Estimated by a model fitted to DFT

Ag at a Ga site paired with P replacing a Ga atom in ZB GaAs was studied in ML-predicted HSE06, where its binding energy (positive if they attract) (between neutral defects) equals 2.23 eV.

Within ML-predicted HSE06, a nearest-neighbor pair of substitutional indium on the germanium sublattice and a Br_O substitution in alpha-quartz GeO2 is found to have a binding energy for Br_O(+1) + In_Ge(-1) → Br_O–In_Ge(0) of 1.27 eV.

Li on Ge's site next to N on Ge's site in diamond-cubic Ge in Fd-3m was studied in estimated HSE06, where its stabilization energy of the pair in Li_Ge(-1) + N_Ge(-1) → Li_Ge–N_Ge(-2) equals 2.01 eV.

Within ML-estimated HSE06, Mn on the Al sublattice and the Zn-on-Al substitution on neighbouring sites in wurtzite AlN in P63mc is found to have a binding energy (positive if they attract) (Fermi level at the conduction band's bottom) of -0.53 eV.

The Ge_W-Ta_W complex in 2H-WS2 in P63/mmc was studied in ML-HSE06, where its Fermi-level-dependent binding energy at the valence band's top equals -0.07 eV.

Si on Hf's site next to interstitial Li in HfO2 in Pca21 was studied in ML-HSE06, where its binding energy for E_F pinned at the conduction band's bottom equals 0.14 eV.

Li at an interstitial site and F on the O sublattice side by side in cubic Y2O3 in Ia-3 was studied in ML-estimated HSE06, where its E_B (neutral) equals 0.9 eV.

A Fe atom occupying a Si site next to an extra, interstitial Cl atom in silicon was studied in estimated HSE06, where its binding energy for all-neutral constituents equals 0.88 eV.

The S_O-Ni_i pair in β-Ga2O3 in C2/m was studied in estimated HSE06, where its binding energy (attraction positive) for S_O(+4) + Ni_i(+2) → S_O–Ni_i(+6) equals -1.93 eV.

Within ML-estimated HSE06, the first-neighbour pair formed by F occupying one O site and substitutional I on the O site in alpha-Al2O3 in R-3c is found to have a charge-neutral pair binding energy of 2.59 eV.

A complex of interstitial Li and a Li interstitial in low quartz (SiO2) was studied in ML-HSE06, where its binding energy evaluated at the conduction band's bottom equals 0.38 eV.

Within estimated HSE06, a complex of a Ca atom occupying a Zr site and the Zr vacancy in monoclinic ZrO2 in P21/c is found to have a binding energy (positive if they attract) (Ca_Zr(0) + v_Zr(0) → Ca_Zr–v_Zr(0)) of 1.23 eV.

Sc on In's site next to Sc on In's site in bixbyite In2O3 was studied in ML-predicted HSE06, where its binding energy (positive if they attract) (between neutral defects) equals 0.04 eV.

The Na_Zr-P_O complex in HfZrO4 in Pc (an ordered alloy) was studied in ML-HSE06, where its binding energy for all-neutral constituents equals 6.27 eV.

Within estimated HSE06, an extra O atom between lattice sites as a nearest neighbour of S substituting for O in InGaZnO4 in P2/m (an ordered alloy) is found to have a binding energy for E_F pinned at the conduction band's bottom of 0.39 eV.

The Cr_C-K_i complex in diamond was studied in ML-HSE06, where its energy lowering upon pairing, Cr_C(0) + K_i(+1) → Cr_C–K_i(+1) equals 0.74 eV.

W substituting for Hf paired with substitutional Lu on the Hf site at nearest-neighbour distance in hafnon, HfSiO4 was studied in ML-HSE06, where its binding energy for all-neutral constituents equals 3.65 eV.

The Be_Mo-Mo_i complex in bulk 2H-MoS2 was studied in surrogate HSE06, where its neutral binding energy equals 4.1 eV.

Cl on the O site beside Al at a Mg site in MgO in Fm-3m was studied in ML-estimated HSE06, where its binding energy with pair and constituents neutral equals 0.34 eV.

A nearest-neighbor pair of an O_P substitution and substitutional Cu on the In sublattice in zinc-blende InP in F-43m was studied in ML-predicted HSE06, where its charge-neutral pair binding energy equals 1.78 eV.

The first-neighbour pair formed by the Sr_Zn substitutional defect and the Ge_Zn substitutional defect in wurtzite ZnO was studied in estimated HSE06, where its binding energy (positive if they attract) (between neutral defects) equals 0.08 eV.

As substituting for Si and the Mn-on-Zr substitution on neighbouring sites in zircon, ZrSiO4 was studied in ML-estimated HSE06, where its binding energy with the Fermi level at mid-gap equals 0.55 eV.

Be on Si's site next to interstitial Mn in 3C-SiC was studied in ML-HSE06, where its binding energy (positive if they attract) (Be_Si(-1) + Mn_i(+1) → Be_Si–Mn_i(0)) equals 3.17 eV.

Within estimated HSE06, Cd on Ga's site next to Zr on Ga's site in alpha-GaN is found to have an energy released by the reaction Cd_Ga(-1) + Zr_Ga(+1) → Cd_Ga–Zr_Ga(0) of 0.57 eV.

Within ML-HSE06, the P_O substitutional defect as a nearest neighbour of Nb at a site normally held by Ti in rutile TiO2 is found to have an association energy for Nb_Ti(+1) + P_O(-1) → Nb_Ti–P_O(0) of 0.15 eV.

Within surrogate HSE06, C on Se's site next to Se on Zn's site in zinc-blende ZnSe in F-43m is found to have a binding energy (positive if they attract) (Fermi level at mid-gap) of 0.85 eV.

One H atom in an interstitial position and a single Na atom replacing Cu side by side in cuprite Cu2O was studied in ML-predicted HSE06, where its binding energy of the -1 complex equals 0.24 eV.

A nearest-neighbor pair of tantalum replacing a lanthanum atom and phosphorus on the oxygen site in rhombohedral LaAlO3 was studied in estimated HSE06, where its binding energy (positive if they attract) (P_O(+3) + Ta_La(+2) → P_O–Ta_La(+5)) equals 0.27 eV.

Within estimated HSE06, P on the Si site paired with substitutional Sb on the Si sublattice in beta-Si3N4 in P63/m is found to have a fixed-charge binding energy for P_Si(-3) + Sb_Si(-1) → P_Si–Sb_Si(-4) of -0.25 eV.

Within ML-estimated HSE06, a single C atom replacing Ca directly beside substitutional Na on the Ca site in fluorite CaF2 is found to have a binding energy, neutral complex from neutral partners of 4.1 eV.

Within ML-HSE06, the first-neighbour pair formed by substitutional C on the Si site and a single Ga atom replacing Si in SiGe, ordered as zinc blende (the real alloy is random) is found to have a neutral complex dissociation energy of 0.09 eV.

The 1NN complex of substitutional C on the Zn site with Cd substituting for Zn in ZnTe in F-43m was studied in ML-estimated HSE06, where its binding energy (positive if they attract) (between neutral defects) equals 0.33 eV.